Surrogate-model predictions

estimated r²SCAN gives Bi migration by the vacancy mechanism in SiC in F-43m (3C, on C's site, paired with a vacancy of C, charge 0) a migration barrier of 5.74 eV.
ML-r²SCAN gives diffusion of zinc-site yttrium via zinc vacancies in wurtzite zinc oxide in P63mc (1- charge state) a migration barrier of 1.27 eV.
estimated HSE06 predicts that diffusion of yttrium-site boron via yttrium vacancies in bixbyite yttria in Ia-3 (3- charge state) has a migration barrier of 2.32 eV.
ML-r²SCAN gives N_i diffusion in corundum aluminum oxide in R-3c (1- charge state) a migration barrier of 1.8 eV.
ML-HSE06 predicts that Cr_i diffusion in β-gallium(III) oxide in C2/m (1+ charge state) has a migration barrier of 0.32 eV.
ML-predicted HSE06 gives Ga migration by the interstitial mechanism in BeO in P63mc (wurtzite, charge +1) a migration barrier of 0.89 eV.
ML-r²SCAN predicts that Sb_i diffusion in zinc blende ZnSe in F-43m (1+ charge state) has a migration barrier of 0.61 eV.
ML-HSE06 gives Ru_i diffusion in zinc blende aluminum arsenide in F-43m (4+ charge state) a migration barrier of 1.99 eV.
surrogate HSE06 gives N_i diffusion in zinc blende cadmium telluride in F-43m (3- charge state) a migration barrier of 1.35 eV.
ML-estimated r²SCAN predicts that diffusion of oxygen-site tellurium via oxygen vacancies in rutile germania in P42/mnm (2+ charge state) has a migration barrier of 3.64 eV.
estimated HSE06 gives Ge_i diffusion in wurtzite aluminum nitride in P63mc (2+ charge state) a migration barrier of 1.06 eV.
ML-predicted r²SCAN gives diffusion of gallium-site germanium via gallium vacancies in zinc blende gallium antimonide in F-43m (neutral charge state) a migration barrier of 1.59 eV.